ML-r2SCAN with HSE06 band edges predicts that Fe on Mn's site in Mn3BeS4 (space group I-42m) (remark: further charges may be stable) has a transition level above valence band (0/-1) of 2.87 eV.

ML-DD-RSH-CAM gives antisite Cu on the Pt sublattice in lisiguangite (BiCuPtS3) (remark: further charges may be stable) a transition level above valence band (0/-1) of 1.06 eV.

ML-r2SCAN with HSE06 band edges gives Cu on Zn's site in ZnW2O7 (space group P21) (remark: further charges may be stable) a transition level above valence band (0/-1) of 3.28 eV.

ML-r2SCAN with HSE06 band edges gives a Li dopant on a Ca site in Ca6HfO8 (space group Fm-3m) (remark: further charges may be stable) a transition level above valence band (0/-1) of 1.12 eV.

ML-r2SCAN with HSE06 band edges gives a N dopant on an O site in monoclinic Ba2TiO4 (remark: further charges may be stable) a transition level above valence band (0/-1) of 2.54 eV.

ML-r2SCAN with HSE06 band edges predicts that a Hg dopant on a Ba site in BaZnO2 (space group Pna21) (remark: further charges may be stable) has a transition level above valence band (0/-1) of 2.73 eV.

ML-HSE predicts that the H self-interstitial in K2AsO3H (space group C2/c) (remark: further charges may be stable) has a transition level above valence band (0/-1) of 3.54 eV.

ML-HSE predicts that a missing Ba atom in Ba2SrSeO6 (space group R-3) (remark: further charges may be stable) has a transition level above valence band (0/-1) of 0.71 eV.

ML-r2SCAN with HSE06 band edges gives a N dopant on an O site in cubic ZnO2 (remark: further charges may be stable) a transition level above valence band (0/-1) of 2.06 eV.

ML-r2SCAN+rVV10 with HSE06 band edges gives Co on Mg's site in Mg3HgSe4 (space group Pmn21) (remark: further charges may be stable) a transition level above valence band (0/-1) of 2.63 eV.

ML-r2SCAN with HSE06 band edges predicts that a Sb dopant on a Ge site in Mg2GeO4 (space group Fd-3m) (remark: further charges may be stable) has a transition level above valence band (0/-1) of 4.54 eV.

ML-DD-RSH-CAM gives a Mg dopant on an In site in InNbO4 (space group P2/c) (remark: further charges may be stable) a transition level above valence band (0/-1) of 1.73 eV.